Surrogate-model predictions

At the ML-estimated DFT-HSE06 level, a vacancy–Li defect pair (V_N–Li_i) in wurtzite GaN (P6_3mc) shows a pair binding energy (energy cost of separating the pair) for n-type limit, EF = Ec of 1.29 eV.
At the surrogate DFT-HSE06 level, As on Si's site next to interstitial Cr in diamond cubic Si (Fd-3m) shows a pair binding energy (energy cost of separating the pair) for (As_Si-Cr_i)⁺¹ from As_Si⁺¹ + Cr_i⁰ of 0.11 eV.
According to estimated DFT-HSE06, Sc on In's site next to Y on In's site in CuAu-I ordered InGaAs2 (P-4m2) (an ordered alloy) has a pair binding energy (energy cost of separating the pair) for neutral defects of -0.01 eV.
According to ML-estimated DFT-HSE06, a Ga-site vacancy complexed with vanadium in an interstitial position in zincblende GaP has a pair binding energy (energy cost of separating the pair) for (V_Ga-vanadium_i)⁰ from V_Ga⁻¹ + vanadium_i⁺¹ of 2.87 eV.